Approximate values from a learned model (not simulated directly):

MnFeO4H2 [C2/m]
functional: ML-hybrid DFT (HSE06)
predicted band gap: 2.63 eV

Aem2 Ta3S2(010) on P63/mmc Hf(10-10)
functional: ML-r²SCAN+rVV10
remark: this method failed a lab check
W_sep: 2.42 J m⁻²

CuNaBr2H [P21/m]
functional: ML-r²SCAN+rVV10
effective hole mass: 2.60 m₀

amorphous Si45Mg32Ta23 oxide
functional: ML-hybrid DFT (HSE06)
remark: a learned potential made the glass
predicted band gap (tail states included): 5.15 eV

Nb2AgBa3O9 [C2/m]
functional: ML-DFT (r2SCAN)
effective hole mass: 1.06 m₀

amorphous silicon yttrium oxynitride (Si0.89Y0.11O0.547N0.932)
functional: ML-DFT (r2SCAN)
remark: a learned potential made the glass
static relative permittivity: 8.5

Pd12In8V3Ta2 [P-3m1]
functional: ML-DFT (r2SCAN)
bulk modulus B: 139 GPa

V2PbHf3 (010) surface [Immm]
functional: ML-DFT (r2SCAN)
E_ads of CO (r2SCAN): -3.15 eV